Approximate values from a learned model (not calculations):

ML-r2SCAN predicts that Sr3Ca3Cu4Ru14 in P42/mmc has a Debye temperature of 296 K.
ML-r2SCAN predicts that SrPdCd4 in Pmma has a Debye temperature of 182 K.
ML-r2SCAN predicts that SiTa3S6 in P63/mcm has a Debye temperature of 379 K.
ML-r2SCAN gives Zr5ScAl2Ge45Ru3 in Pm-3m a Debye temperature of 343 K.
ML-r2SCAN gives BaPu2N3 in I4/mmm a Debye temperature of 290 K.
ML-r2SCAN+rVV10 gives Zr2Te2Se in P-3m1 a Debye temperature of 224 K.
ML-r2SCAN gives Ca10LaMg3 in P3 a Debye temperature of 231 K.
ML-r2SCAN gives CaMo2Si2C in P4/mmm a Debye temperature of 544 K.
ML-r2SCAN predicts that CuPd4Se8 in F-43m has a Debye temperature of 213 K.
ML-r2SCAN+rVV10 gives cesium strontium fluoride in Pm-3m a Debye temperature of 280 K.
ML-r2SCAN predicts that Fe2TiRu3 in P4/mmm has a Debye temperature of 490 K.
ML-r2SCAN+rVV10 predicts that Ag3ZrTe4 in Pmma has a Debye temperature of 143 K.